According to ML-r2SCAN+rVV10, Al2Se2S (space group Cc, monoclinic) (temperature: 300) has an isotope-pure κ_ph at T = 300 K, averaged over directions (BTE, r2SCAN) of 6.8 W/m-K.
According to ML-r2SCAN+rVV10, K2Cu2TiTe4 (space group P21) has an isotope-pure κ_ph at T = 300 K, averaged over directions (BTE, r2SCAN) of 0.66 W/m-K.
According to ML-r²SCAN, Fr2Be3S4 (space group Ibam) (at 300 K) has a phonon thermal conductivity of the isotopically pure crystal of 2.65 W/m-K.
At the ML-r2SCAN+U level, AlMoSe(PSe4)2 (space group P4/ncc) (at 300 K) shows a phonon thermal conductivity of the isotopically pure crystal of 0.98 W/m-K.
At the ML-r²SCAN level, NaGd2(SeO4)2F3 (space group C2, monoclinic) (at T = 300 K) shows a phonon thermal conductivity of the isotopically pure crystal of 1.30 W/m-K.
At the ML-r2SCAN+rVV10 level, BaHgMnTe3 (space group Cmcm, orthorhombic) (at T = 300 K) shows a phonon thermal conductivity of the isotopically pure crystal of 0.57 W/m-K.
According to ML-r²SCAN, Ca3Sc4O9 (space group R3) (at 300 K) has a phonon thermal conductivity of the isotopically pure crystal of 3.6 W/m-K.
According to ML-r2SCAN+rVV10, Ba2GaGeN (space group P21/m) has an isotope-pure κ_ph at T = 300 K, averaged over directions (BTE, r2SCAN) of 2.83 W/m-K.
At the ML-r²SCAN level, Nd2AlO3N (space group I4mm, tetragonal) (at T = 300 K) shows a phonon thermal conductivity of the isotopically pure crystal of 9.1 W/m-K.
According to ML-r²SCAN, BaRuF6 (space group C2, monoclinic) (at T = 300 K) has a phonon thermal conductivity of the isotopically pure crystal of 1.21 W/m-K.
At the ML-r²SCAN level, Be5PtTe6 (space group Pm) (temperature: 300) shows an isotope-pure κ_ph at T = 300 K, averaged over directions (BTE, r2SCAN) of 23.9 W/m-K.
At the ML-r²SCAN level, FrS2AtO8 (space group C2/m, monoclinic) (at T = 300 K) shows a phonon thermal conductivity of the isotopically pure crystal of 0.74 W/m-K.
At the ML-r²SCAN level, ZnCd7TeS7 (space group P-1, triclinic) (temperature: 300) shows an isotope-pure κ_ph at T = 300 K, averaged over directions (BTE, r2SCAN) of 4.3 W/m-K.
According to ML-r²SCAN, BaAlNbSe4 (space group Pbcm, orthorhombic) (temperature: 300) has an isotope-pure κ_ph at T = 300 K, averaged over directions (BTE, r2SCAN) of 2.27 W/m-K.
At the ML-r²SCAN level, LiTlF4 (space group I41/a, tetragonal) (at T = 300 K) shows a phonon thermal conductivity of the isotopically pure crystal of 2.06 W/m-K.
At the ML-r2SCAN+rVV10 level, CePtSb (space group F-43m, cubic) (at T = 300 K) shows a phonon thermal conductivity of the isotopically pure crystal of 2.31 W/m-K.
At the ML-r²SCAN level, Mg2PrSbO6 (space group P21/c, monoclinic) shows an isotope-pure κ_ph at T = 300 K, averaged over directions (BTE, r2SCAN) of 2.99 W/m-K.
According to ML-r²SCAN, Ca5Si3O11 (space group P-1, triclinic) (at T = 300 K) has a phonon thermal conductivity of the isotopically pure crystal of 1.78 W/m-K.
According to ML-r²SCAN, ScBeZn4Si2As7 (space group I-4, tetragonal) (at T = 300 K) has a phonon thermal conductivity of the isotopically pure crystal of 9.6 W/m-K.
According to ML-r2SCAN+rVV10, Na2HfTe3 (space group P1, triclinic) (temperature: 300) has an isotope-pure κ_ph at T = 300 K, averaged over directions (BTE, r2SCAN) of 0.83 W/m-K.
At the ML-r2SCAN+rVV10 level, CaPtSe3 (space group P2/c, monoclinic) shows an isotope-pure κ_ph at T = 300 K, averaged over directions (BTE, r2SCAN) of 3.6 W/m-K.
According to ML-r²SCAN, Sr3B2N4 (space group C2/c, monoclinic) (at T = 300 K) has a phonon thermal conductivity of the isotopically pure crystal of 1.97 W/m-K.
According to ML-r²SCAN, BaCdPt3O8 (space group Pc) (at 300 K) has a phonon thermal conductivity of the isotopically pure crystal of 7.2 W/m-K.
According to ML-r2SCAN+rVV10, SrLaPoBi2Au (space group P1, triclinic) (at T = 300 K) has a phonon thermal conductivity of the isotopically pure crystal of 0.91 W/m-K.